ML-r²SCAN predicts that CaZrZn₄Ga₂ [P6̄m2] has a bulk modulus B_0 of 79 GPa. ML-r²SCAN predicts that KBaCeTaO₆ [F4̄3m] (calculated at 300 K) has a κ_lat without phonon-isotope scattering of 3 W/m-K. ML-RPBE gives the TaPtCu₄ (210) surface [F4̄3m] a RPBE-calculated adsorption energy E_ads for CO of -1.5 eV. ML-r²SCAN predicts that the (100) surface of Rb4BaNb5O15 [C2/m] has an E_vac − E_F of 2.0 eV. ML-r²SCAN gives RbNa₂Li₄MgCl₉ [Pnma] a bulk modulus B_0 of 25 GPa. ML-r²SCAN predicts that the SrMg₆Zn₃ (101) surface [P2₁/m] has a specific surface energy of 0.8 J/m2. ML-r²SCAN gives the Ti₃TaO₈ (112) surface [P4̄m2] a specific surface energy of 0.9 J/m2. ML-r²SCAN+rVV10 predicts that a-Pb–Sn–O (47.1 at.% Pb, 2 at.% Sn and 51 at.% O) (remark: a learned potential made the glass) has a Young modulus of 31 GPa. ML-r²SCAN with hybrid band edges gives InAlAs₂ with an a-Si₀.₇Er₀.₃O₁.₈₅ overlayer (remark: a learned potential made the glass; this method failed a lab check; 4f levels left out) a conduction band offset (CBO, barrier for electrons) of 2.7 eV. ML-HSE06+D3 gives Li6AlAgSn3O11 [Pmm2] a predicted band gap E_g of 3.0 eV. ML-r²SCAN+rVV10 gives the Si(100) (Fd3̄m)/Ba₂Bi₂O₅(101̄) (P2₁/c) interface (remark: this method failed a lab check) a work of separation per unit area of 1.5 J/m2. ML-r²SCAN predicts that Ir₂(SeO₄)(TeO₃)₂ [C2/c] (remark: without LO-TO splitting) has a top zone-centre optical mode of 832 cm⁻¹.